Estimates for ideal, clean interfaces

Calculations on B2 HoRh (110) deposited on tetragonal Si3Ge (112) [diamond structure (110)] with surrogate r²SCAN+rVV10 (remark: this method failed a lab check: work of separation) yield a work of separation of 2.95 J/m².

With surrogate r²SCAN+rVV10, we obtain for hexagonal Nb4AlC3 (0001) deposited on orthorhombic Mo2C (010) a work of separation of 4.84 J/m².

Calculations on tetragonal Ta3B2 (111) deposited on orthorhombic PtGe (101) with surrogate r²SCAN+rVV10 yield a work of separation of 3.89 J/m².

With surrogate r²SCAN+rVV10, we obtain for Immm K2PtS2(011) on R-3m KLaO2(10-14) a work of separation of 0.42 J/m².

With surrogate r²SCAN+rVV10, we obtain for fcc Al (111) deposited on hexagonal ScB2 (11-20) a work of separation of 3.05 J/m².

With surrogate r²SCAN+rVV10, we obtain for I4/mmm NbGa3(101) on Fm-3m Au(110) a work of separation of 2.66 J/m².

With surrogate r²SCAN+rVV10, we obtain for monoclinic Pd7Se2 (001) deposited on cubic LaZn (100) a work of separation of 3.69 J/m².

With surrogate r²SCAN+rVV10, we obtain for cubic NbC (100) deposited on AuCu3-type TmIn3 (111) a work of separation of 1.64 J/m².